Machine-learning estimates, not calculations

{"compound": "beta-SiC", "system": "germanium replacing silicon paired with a vacancy on the carbon sublattice (Ge_Si–V_C)", "method": "ML-estimated HSE06", "association energy (positive = bound) for Ge_Si⁰ + V_C⁰ ⇌ (Ge_Si-V_C)⁰ [eV]": 0.45}
{"compound": "Si", "system": "substitutional indium dopant paired with a substitutional palladium dopant (In_Si–Pd_Si)", "method": "ML-estimated HSE06", "association energy (positive = bound) for p-type limit, E_F = E_v [eV]": 1.26}
{"compound": "HfO₂", "space_group": "Pca2₁", "system": "tellurium replacing oxygen paired with carbon in an interstitial position (Te_O–Cᵢ)", "method": "ML-HSE06", "association energy (positive = bound) for neutral pair from neutral constituents [eV]": 0.83}
{"compound": "GaN", "system": "carbon replacing nitrogen paired with a nitrogen self-interstitial (C_N–Nᵢ)", "method": "estimated HSE06", "association energy (positive = bound) for C_N⁺ + Nᵢ²⁺ ⇌ (C_N-Nᵢ)³⁺ [eV]": 3.26}
{"compound": "bixbyite In2O3", "space_group": "Ia-3", "system": "Al on In's site next to interstitial Cl", "method": "surrogate HSE06", "association energy (positive = bound) for Al_In⁰ + Clᵢ⁺ ⇌ (Al_In-Clᵢ)⁺ [eV]": 0.48}
{"compound": "AlN", "system": "sodium in an interstitial position paired with vanadium in an interstitial position", "method": "surrogate HSE06", "remark": "shallow levels aren't counted", "(3+/2+) thermodynamic transition level above the valence band edge [eV]": 2.14}
{"compound": "low quartz (SiO₂)", "system": "lutetium replacing silicon paired with sulfur replacing oxygen (Lu_Si–S_O)", "method": "ML-predicted HSE06", "association energy (positive = bound) for Lu_Si⁺ + S_O⁺ ⇌ (Lu_Si-S_O)²⁺ [eV]": 3.52}
{"compound": "monoclinic ZrO₂", "system": "chlorine replacing oxygen paired with a zirconium self-interstitial (Cl_O–Zrᵢ)", "method": "estimated HSE06", "association energy (positive = bound) for Cl_O⁺ + Zrᵢ⁺ ⇌ (Cl_O-Zrᵢ)²⁺ [eV]": 0}